However they are worded, all statements below give machine-learned estimates of the named method's results, not calculations or measurements. Some random noise has been added.

Question: For the platinum–manganese complex (Pt_Si–Mn_Si) in silicon (Si), what is the binding energy (positive if they attract) (between neutral defects) in ML-predicted HSE06? Answer: about 0.76 eV.
The value we adopt for the ML-predicted HSE06 association energy for neutral pair from neutral constituents (positive = bound) of the Co(Si)-F(Si) complex in zinc-blende SiGe (F-43m, ordered alloy) is 1.13 eV.
The table lists the ML-predicted HSE06 binding energy (positive if they attract) (between neutral defects) for a palladium dopant on a silicon site adjacent to hafnium in an interstitial position in zincblende Si0.5Ge0.5 (F-43m, modeled as an ordered alloy) as about 2.14 eV.
Going by ML-predicted HSE06, the binding energy (positive if they attract) (between neutral defects) for the N$_{Ge}$-Hf$_{i}$ complex in Ge should be 3.10 eV.
If you need the complex binding energy (> 0 is attractive) for neutral pair from neutral constituents for a gold–hydrogen defect pair (Au$_{\mathrm{i}}$–H$_{\mathrm{i}}$) in zinc-blende SiGe (modeled as an ordered alloy), ML-predicted HSE06 gives about 1.8 eV.
What does ML-predicted HSE06 give for the association energy (neutral pair from neutral constituents, positive if bound) of the (Al_i–Ni_Si) defect complex in silicon? 2.35 eV.
The binding energy (positive if they attract) (between neutral defects) obtained with ML-predicted HSE06 for the Au(Ge)-Hᵢ associate in diamond-cubic Ge (Fd3̄m) is 1.3 eV.
Estimated binding energy (positive if they attract) (between neutral defects) for the platinum–gold complex (Pt_{Ge}–Au_{Ge}) in zinc-blende Si0.5Ge0.5 (ordered alloy phase) (ML-predicted HSE06): 0.2 eV.
Note that the ML-predicted HSE06 binding energy (positive if they attract) (between neutral defects) for Na on Si's site next to vanadium on Ge's site in zinc-blende SiGe (F-43m, an ordered alloy) is 2.5 eV.
Our ML-predicted HSE06 estimate of the overall binding energy for the dopant-decorated vacancy NBi3V in Si (remark: all defects neutral) is about 7.9 eV.
